Estimates for ideal, clean interfaces

When the orthorhombic IrSi(101)/cubic CoSi2(111) interface is calculated with ML-estimated r2SCAN+rVV10, the work of separation per unit area is 3.2 J m-2.
When Pm-3m HfIr3(111) on Pa-3 PdSb2(111) is calculated with ML-estimated r2SCAN+rVV10, the work of separation per unit area is 3 J m-2.
We ran ML-estimated r2SCAN+rVV10 on the WC-type ZrTe(11-20)/orthorhombic SrCaSi(001) interface (remark: this method failed a lab check: work of separation) and found that its work of separation per unit area is 1 J m-2.
When the rhombohedral MgAl2Se4(0001)/orthorhombic RuSb2(010) interface is calculated with ML-estimated r2SCAN+rVV10, the work of separation per unit area is 0.3 J m-2.
When P4/mmm MnPt(110) on Fm-3m NiSi2(111) is calculated with ML-estimated r2SCAN+rVV10, the work of separation per unit area is 3.2 J m-2.
When the orthorhombic WP2(021)/hexagonal Tm(0001) interface is calculated with ML-estimated r2SCAN+rVV10, the work of separation per unit area is 4 J m-2.
We ran ML-estimated r2SCAN+rVV10 on the hexagonal close-packed Os(0001)/rhombohedral Al6Ge5(11-20) interface (remark: this method failed a lab check: work of separation) and found that its work of separation per unit area is 3.9 J m-2.
We ran ML-estimated r2SCAN+rVV10 on the tetragonal Ba2PbO4(001)/cubic CsH(100) interface and found that its work of separation per unit area is 0.8 J m-2.
We ran ML-estimated r2SCAN+rVV10 on P6/mmm ScB2(10-11) on P4/mmm FePt(101) and found that its work of separation per unit area is 3.9 J m-2.
When the tetragonal SrGa4(103)/orthorhombic HfSi2(001) interface is calculated with ML-estimated r2SCAN+rVV10, the work of separation per unit area is 1.7 J m-2.
We ran ML-estimated r2SCAN+rVV10 on Fddd TiGe2(111) on Cmcm CrB(111) and found that its work of separation per unit area is 2.7 J m-2.
We ran ML-estimated r2SCAN+rVV10 on the cubic Mo3Ga(110)/orthorhombic Pt3Ge2(100) interface and found that its work of separation per unit area is 4.3 J m-2.